The ML-estimated Debye temperature associated with Fe₀.₇Co₀.₃Sb₂S₄ is 319 K.
Summary
hexagonal InNiTb (P6̄2m, no. 189)
ML-estimated a lattice parameter: 0.76 nm
The room-temperature ML-estimated highest phonon frequency for Zn₀.₉₉Hg₀.₀₁Ga₂Se₄ is approximately 264 cm^-1.
The ML-estimated C11 of F₁₁Sm₃Sr has a value of 188 GPa.
Sample: K0.95Tl0.05CdCl3. Known ML-estimated band gap: 4.7 eV.
Sample: BaCe₃O₇Tm. Known ML-estimated atomic volume Ω: 16.17 Å³.
Re: ML-estimated formation enthalpy of CdEu₂S₄
It's -1.60 eV/atom.
ML-estimated dielectric constant of Eu₃FeO₆ at 300 K: 17.9